{"formula": "Pnma ZrGe(110) on P21/c La2Si2O7(011)", "xc": "ML-r2SCAN+rVV10 with HSE06 band edges", "remark": "this method failed a lab check", "Schottky barrier Φn [eV]": 2.99}